orthorhombic InKSe2 (Fdd2), Se_K center / ML-r2SCAN+rVV10 with HSE06 band edges (remark: further charges may be stable) / transition level ε(0/1+) measured down from the CBM: 1.56 eV
monoclinic Nb2LiTe4 (C2/m) / ML-r2SCAN+rVV10 / D(E_F): 0.441 per eV per atom
SrCa4V (P4/mmm) / ML-r²SCAN / ħω_p,min: 1.62 eV
hexagonal Zn2Pt3Y (P6/mmm) / ML-r²SCAN / interband imaginary permittivity ε″ at 2 eV: 18.5
orthorhombic HgCeSr3 (Cmcm) / ML-r²SCAN / Re ε_r at 633 nm wavelength: -7.6
CaBeSi (P63/mmc) / ML-r²SCAN / E: 132 GPa
orthorhombic AgCsSe (Pnma) / ML-r²SCAN / longitudinal wave speed c_L: 2.07 km/s
CuGe3As2Ru3Se5 (R32) / ML-r2SCAN+rVV10 / energy of cohesion: 4.31 eV/atom